Estimated by a model fitted to DFT

orthorhombic ditungsten carbide (101) deposited on AlB2-type ThNi2(10-10) by ML-estimated r2SCAN+rVV10 -> interfacial work of separation 5.2 J/m2
tin selenide (010) [Cmcm] deposited on rhombohedral aluminum fluoride (10-11) by ML-estimated r2SCAN+rVV10 -> interfacial work of separation 0.2 J/m2
Fd-3m NdPt2(110) on Pnma GdAlO3(001) by ML-estimated r2SCAN+rVV10 (remark: this method failed a lab check: work of separation) -> interfacial work of separation 2.1 J/m2
defect chalcopyrite zinc indium telluride (100) deposited on β-PbF2(110) by ML-estimated r2SCAN+rVV10 -> interfacial work of separation 0.2 J/m2
Fm-3m Cu(111) on P63/mmc Na3Sb(10-10) by ML-estimated r2SCAN+rVV10 (remark: this method failed a lab check: work of separation) -> interfacial work of separation 1 J/m2
hexagonal gallium nitride (11-20) deposited on hafnium oxide (011) [Pbca] by ML-estimated r2SCAN+rVV10 -> interfacial work of separation 1.5 J/m2
P4/nmm HfSiS(001) on P21/c ZnAs2(100) by ML-estimated r2SCAN+rVV10 (remark: this method failed a lab check: work of separation) -> interfacial work of separation 0.3 J/m2
Pm-3m FeNi3(110) on I4/mcm CuAl2(101) by ML-estimated r2SCAN+rVV10 -> interfacial work of separation 3.8 J/m2
I41/amd ThCl4(001) on Pnma Sb2Se3(100) by ML-estimated r2SCAN+rVV10 -> interfacial work of separation 0.2 J/m2
cubic lanthanum(110) deposited on titanium disilicide (010) [Fddd] by ML-estimated r2SCAN+rVV10 -> interfacial work of separation 2.8 J/m2
rock-salt nickel oxide (100) deposited on cubic MgSe2(100) by ML-estimated r2SCAN+rVV10 -> interfacial work of separation 0.7 J/m2
Fm-3m RbCl(110) on I41/amd TbAsO4(100) by ML-estimated r2SCAN+rVV10 -> interfacial work of separation 0.6 J/m2
cubic iron rhodium (110) deposited on trigonal titanium diselenide (0001) by ML-estimated r2SCAN+rVV10 -> interfacial work of separation 1.5 J/m2
tetragonal niobium arsenide (101) deposited on tetragonal niobium phosphide (101) by ML-estimated r2SCAN+rVV10 -> interfacial work of separation 3.9 J/m2
cubic Pd13Te3(111) deposited on hexagonal ZrNi3(0001) by ML-estimated r2SCAN+rVV10 -> interfacial work of separation 3.6 J/m2
P6/mmm SrPd5(0001) on R-3c Al2O3(0001) by ML-estimated r2SCAN+rVV10 (remark: this method failed a lab check: work of separation) -> interfacial work of separation 1.7 J/m2